Estimates, from a fitted model

Columns: ML-estimated energy gap [eV]; ML-estimated Debye temperature [K]; ML-estimated atomic volume [Å³ per atom]
Cs1 S7 Se2 Ta1 1.80 167 26.6
As1 Ca2 Sb1 Zn1 0.91 286 25.9
MgIn2SiSe6 2.33 205 26.3
In0.2Ga0.8Sb0.9P0.1 0.62 259 28.6
As1 Cr1 N1 0.54 564 11.90
Bi1.2Sb0.8Te3 0.15 163 32.9
Ga2 Se1 Si1 1.70 324 22.9
Rb2Cd0.95Zn0.05Ge3S8 3.05 209 26.5
In4 Na1 Nd1 Se8 1.70 192 26.3
Rb0.34Li0.66HgI3 2.46 102 39.0
CsTeCl2.92Br0.08 2.26 140 33.8
La2Bi2Tl2S9 1.33 195 25.7
Ca10InFeSi3O7 1.32 458 18.09
Bi0.06Nb1.94O7Sn2 2.48 359 14.01
Al2S2.7Se0.3 3.72 399 20.0
Se5 Sn6 Te1 0.55 201 28.0
Dy3In0.06Sc1.94S7 1.99 313 21.2
TlSbP2Se6 (P21/c) 1.69 156 26.8
H2 Na1 O9 Sb3 3.72 472 11.23
SrCaTe1.6Se0.4 3.33 233 32.9
Ge1 K1 O4 Sm1 5.22 371 15.41
K2Zn(SiSe3)2 2.89 188 27.4
Ag3 Al1 Se3 1.65 165 23.0
Ca0.6Mn1.4C2O6 5.08 500 10.91